Estimated by a model fitted to DFT

| Crystal | Symmetry | System | Method | Remark | Result |
|---|---|---|---|---|---|
| disilicon dinitride oxide | Cmc21, #36 | complex of Sc substituting for Si and interstitial H | ML-estimated HSE06 | - | association energy (Sc_Si^{-} + H_i^{+} → (Sc_Si–H_i)^{0}, positive means attraction) 1.52 eV |
| rutile tin(IV) oxide | P42/mnm, #136 | complex of N substituting for O and W substituting for Sn | ML-estimated HSE06 | shallow levels aren't counted | (+/0) level relative to the valence band maximum 2.82 eV |
| beta-Ga2O3 | C2/m | I on O's site next to Mo on Ga's site | surrogate HSE06 | - | association energy (I_O^{2+} + Mo_Ga^{3+} → (I_O–Mo_Ga)^{5+}, positive means attraction) -1.71 eV |
| tin(II) oxide | P4/nmm, #129 | interstitial vanadium diffusion, tetragonal, q = +3 | ML-estimated r2SCAN | - | migration barrier 0.85 eV |
| 2H-moly disulfide | - | complex of C substituting for Mo and Ga substituting for Mo | surrogate HSE06 | - | association energy (C_Mo^{-} + Ga_Mo^{2-} → (C_Mo–Ga_Mo)^{3-}, positive means attraction) 0.12 eV |
| zirconium(IV) oxide | P21/c, #14 | Cr_i migration, monoclinic, q = 0 | ML-estimated HSE06 | - | migration barrier 2.35 eV |
| ZrSiO4 | I41/amd | C on Zr's site next to Ti on Si's site | ML-estimated HSE06 | shallow levels aren't counted | (2+/+) level relative to the valence band maximum 0.33 eV |
| beta-trisilicon tetranitride | P63/m, #176 | complex of Li substituting for Si and a vacancy on the N sublattice | ML-HSE06 | - | association energy (Li_Si^{0} + V_N^{+} → (Li_Si–V_N)^{+}, positive means attraction) 3.33 eV |
| zinc blende indium monophosphide | F-43m, #216 | complex of C substituting for In and Ti substituting for In | ML-predicted HSE06 | shallow levels aren't counted | (0/-) level relative to the valence band maximum 1.31 eV |
| diamond-cubic germanium | - | complex of a substitutional Al dopant and a substitutional Ru dopant | ML-HSE06 | shallow levels aren't counted | (+/0) level relative to the valence band maximum 0.54 eV |
| 4H-carborundum | P63mc, #186 | complex of Cd substituting for C and interstitial F | estimated HSE06 | - | association energy (Cd_C^{2-} + F_i^{-} → (Cd_C–F_i)^{3-}, positive means attraction) -0.31 eV |
| hexagonal germanium(IV) oxide | - | complex of Ca substituting for Ge and a vacancy on the O sublattice | ML-HSE06 | shallow levels aren't counted | (2+/+) level relative to the valence band maximum 1.2 eV |
| diamond cubic Si | Fd-3m | Pt on Si's site next to interstitial Cu | ML-predicted HSE06 | - | association energy (Pt_Si^{-} + Cu_i^{+} → (Pt_Si–Cu_i)^{0}, positive means attraction) 0.85 eV |
| TiSi2 | Fddd | Sr migration by the vacancy mechanism, C54, on Si's site, paired with a vacancy of Si | ML-r2SCAN | - | migration barrier 1.86 eV |
| aluminum(III) oxide | R-3c, #167 | diffusion of the Lu_Al-V_Al complex, corundum, q = -3 | ML-estimated r2SCAN | - | migration barrier 2.58 eV |
| hafnium zirconate | Pc, #7 | complex of C substituting for Hf and Cd substituting for Zr, ordered alloy structure | ML-HSE06 | - | association energy (C_Hf^{+} + Cd_Zr^{-} → (C_Hf–Cd_Zr)^{0}, positive means attraction) 1.27 eV |
| cubic Y2O3 | Ia-3 | Li on Y's site next to interstitial Be | ML-estimated HSE06 | shallow levels aren't counted | (2+/+) level relative to the valence band maximum 0.54 eV |
| wurtzite AlN | P63mc | vacancy of Al next to interstitial Fe | surrogate HSE06 | shallow levels aren't counted | (-/2-) level relative to the valence band maximum 3.19 eV |
| zinc blende SiGe | F-43m, #216 | complex of Sb substituting for Si and interstitial Mn, ordered alloy structure | ML-HSE06 | shallow levels aren't counted | (+/0) level relative to the valence band maximum 0.91 eV |
| ZnTe | F-43m | C on Zn's site next to P on Te's site | estimated HSE06 | - | association energy (C_Zn^{0} + P_Te^{-} → (C_Zn–P_Te)^{-}, positive means attraction) 0.36 eV |
| zinc blende gallium(III) antimonide | - | complex of I substituting for Sb and In substituting for Ga | surrogate HSE06 | shallow levels aren't counted | (2+/0) level relative to the valence band maximum 0.54 eV |
| gallium mononitride | P63mc, #186 | diffusion of the W_Ga-V_Ga complex, wurtzite, q = -2 | ML-predicted r2SCAN | - | migration barrier 2.76 eV |
| HfO2 | Pca21 | C on O's site next to W on Hf's site | estimated HSE06 | shallow levels aren't counted | (2-/3-) level relative to the valence band maximum 5.34 eV |
| zinc monosulfide | F-43m, #216 | Co_i migration, zinc-blende, q = 0 | ML-HSE06 | - | migration barrier 0.46 eV |
| boron nitride | F-43m, #216 | Pd_i migration, zinc-blende, q = +1 | surrogate r2SCAN | - | migration barrier 0.97 eV |
| alpha-quartz SiO2 | P3221 | interstitial Cu next to interstitial K | ML-estimated HSE06 | - | association energy (neutral pair from neutral constituents, positive means attraction) 4.17 eV |
| hexagonal lanthanum sesquioxide | - | complex of N substituting for O and W substituting for La | ML-HSE06 | - | association energy (N_O^{2+} + W_La^{3+} → (N_O–W_La)^{5+}, positive means attraction) 0.19 eV |
| calcium difluoride | Fm-3m, #225 | interstitial vanadium diffusion, fluorite-type, q = +5 | ML-predicted r2SCAN | - | migration barrier 2.82 eV |
| c-boron monoarsenide | - | complex of F substituting for As and interstitial Na | estimated HSE06 | shallow levels aren't counted | (0/-) level relative to the valence band maximum 1.07 eV |
| lanthanum aluminium oxide | R-3c, #167 | N_i migration, rhombohedral, q = -1 | ML-HSE06 | - | migration barrier 1.42 eV |
| ZB gallium monoarsenide | - | complex of Al substituting for Ga and Sb substituting for Ga | ML-estimated HSE06 | - | association energy (Al_Ga^{0} + Sb_Ga^{2+} → (Al_Ga–Sb_Ga)^{2+}, positive means attraction) -0.02 eV |
| wurtzite zinc monoxide | - | complex of Fe substituting for Zn and interstitial Ni | ML-predicted HSE06 | - | association energy (Fe_Zn^{0} + Ni_i^{+} → (Fe_Zn–Ni_i)^{+}, positive means attraction) 0.39 eV |